Surrogate-model predictions

Within surrogate HSE06 hybrid DFT, a Be dopant on a Hf site neighboring a F dopant on an O site ($\mathrm{Be_{Hf}}$–$\mathrm{F_{O}}$) in m-hafnium oxide is found to have a binding energy (positive if they attract) (Fermi level at the host's own trapped hole's level) of 0.24 eV.
A Na dopant on an Al site neighboring a Ta dopant on an Al site ($\mathrm{Na_{Al}}$–$\mathrm{Ta_{Al}}$) in theta-alumina was studied in ML-estimated HSE06 hybrid DFT, where its binding energy (positive if they attract) (between neutral defects) equals 8.5 eV.